Formula	Space group	Theory	Result
ZrCu<sub>2</sub>Zn<sub>3</sub>	#191	ML-r²SCAN	13 component of the elastic stiffness tensor in Voigt notation 88 GPa
CoAuS2	P3m1	ML-HSE06	predicted minimum direct band gap 2.09 eV
Y<sub>2</sub>Nb<sub>2</sub>Be<sub>3</sub>	#12	ML-r²SCAN	Poisson's ratio 0.296
FeNi<sub>6</sub>AgB	#123	ML-r²SCAN	modulus of elasticity in tension 192 GPa
Sr<sub>3</sub>TeO<sub>4</sub>	#31	ML-r²SCAN	energy separation between the two highest valence bands 0.004 eV
Y4GaAl	C2/c	ML-r²SCAN	maximum ρλ over the transport axes 52 ×10⁻¹⁶ Ω m²
Y2(GeN2)3	C2/m	ML-r²SCAN	universal anisotropy 1.02
MnB<sub>3</sub>PdWO<sub>10</sub>	#7	ML-r²SCAN	DFT+SOC formation energy -2.15 eV/atom